formula & symmetry & system & method & remark & result \\
\hline
monoclinic Fr2Ba3PtI12 & Cm, No. 8 & - & ML-r²SCAN+rVV10 & - & effective mass (holes) 1.89 m_e \\
rhombohedral Tl4YNp3S8 & R-3m, No. 166 & - & ML-DFT-r2SCAN & - & clamped-ion permittivity ε∞ computed with the r2SCAN functional 7.70 \\
cubic In4SiSe4 & Pa-3, No. 205 & calculated at 300 K & ML-DFT-r2SCAN & - & isotopically pure κph 2.89 W m⁻¹ K⁻¹ \\
PdCu3/diamond(100) & - & - & ML-r²SCAN with HSE06 band edges & this method failed a lab check & electron Schottky barrier 4.42 eV \\
tetragonal Ni14ZnSi & I4/mmm, No. 139 & - & ML-DFT-r2SCAN & - & estimated energy band gap 0.00 eV \\
orthorhombic ThCoGa4 & Cmc21, No. 36 & - & ML-DFT-PBEsol & - & formation energy -0.49 eV atom⁻¹ \\
SrSc3Al8Cu8 & I4mm & - & ML-DFT-r2SCAN & - & free-carrier plasma frequency 3.80 eV \\
triclinic K24Bi7BrCl48 & P-1, No. 2 & - & ML-HSEsol & - & estimated energy band gap 2.58 eV \\
triclinic C12H13O9Rb & P-1, No. 2 & - & ML-DFT-HSE06 & - & estimated energy band gap 4.45 eV \\
orthorhombic Ag2MgSiS4 & Pmn21, No. 31 & (1 1 0) surface & ML-r²SCAN+rVV10 & - & VBM depth below vacuum 5.71 eV \\
In0.3125Ga0.6875As0.375Sb0.625/GaAs0.125Sb0.875, (001) orientation, at the in-plane lattice constant of GaP0.3125Sb0.6875 & - & - & ML-HSE06 with spin–orbit coupling & this method failed a lab check & conduction band step from In0.3125Ga0.6875As0.375Sb0.625 to GaAs0.125Sb0.875 0.35 eV \\
largely disordered Zn3Zr on amorphous SiO2 & - & - & ML-DFT-r2SCAN & a learned potential made the glass; this method failed a lab check & WF_eff 3.82 eV \\
orthorhombic PuBr3Cl & Pmma, No. 51 & - & ML-r²SCAN+rVV10 & - & average electron effective mass 9.4 m_e \\
BaZrPd4 & F-43m & - & ML-DFT-r2SCAN & - & free-carrier plasma frequency 2.90 eV \\
As & P63/mmc & dilute Nb solute & ML-DFT-r2SCAN & - & E_sol relative to the pure solute element 0.69 eV \\
monoclinic LuAl3O6 & P21/c, No. 14 & - & ML-DFT-r2SCAN & - & average electron effective mass 0.43 m_e \\